Estimated by a model fitted to DFT

ML-HSE06 run on zinc-blende SiGe, C at a Ge site next to a H atom at an interstitial site, an ordered alloy (remark: shallow levels aren't counted) finished: position of the +1/0 level above the VBM = 0.29 eV
estimated HSE06 run on SiC [P63mc], fluorine migration by the vacancy mechanism, 4H, on Si's site, paired with a vacancy of Si, charge -1 finished: kinetic barrier to long-range diffusion = 5.67 eV
ML-estimated HSE06 run on bixbyite In2O3, Al on In's site next to Mo on In's site finished: binding energy (positive if they attract) (between neutral defects) = 0.01 eV
ML-estimated HSE06 run on α-quartz SiO2, Cd_Si-Mg_Si complex finished: binding energy (positive if they attract) (Fermi level at the valence band's top) = 1.41 eV
surrogate HSE06 run on β-Ga2O3, nearest-neighbour configuration of the Mo-on-Ga substitution and one Li atom in an interstitial position finished: binding energy evaluated at the host's own trapped hole's level = -1.01 eV
ML-HSE06 run on ZnSe [F-43m], vacancy-mediated Y diffusion, zinc-blende, on Zn's site, paired with a vacancy of Zn, charge -1 finished: migration barrier = 1.63 eV
ML-estimated HSE06 run on monoclinic HfO2, nearest-neighbour pair of Be at a site normally held by Hf and Ta on the Hf sublattice finished: binding energy (positive if they attract) (Be_Hf(-2) + Ta_Hf(-1) → Be_Hf–Ta_Hf(-3)) = -0.13 eV
surrogate HSE06 run on HfZrO4 [Pc], substitutional I on the O sublattice beside Cu at a Zr site, an ordered alloy finished: association energy for Cu_Zr(+1) + I_O(+3) → Cu_Zr–I_O(+4) = 3.08 eV
surrogate HSE06 run on quartz-type GeO2, Ti in place of one Ge atom next to Y replacing a Ge atom finished: complex binding energy for total charge 0 = 0.46 eV
estimated r2SCAN run on tetragonal SrTiO3, Bi_i(+1) finished: migration enthalpy = 1.07 eV
ML-predicted HSE06 run on wurtzite GaN [P63mc], Mn_Ga substitutional defect in the first coordination shell of a single P atom replacing N (remark: shallow levels aren't counted) finished: +1/0 thermodynamic level (from VBM) = 1.03 eV
ML-estimated r2SCAN run on Al2O3 [C2/m], Ge migration by the interstitial mechanism, θ-phase, charge -2 finished: migration energy = 0.61 eV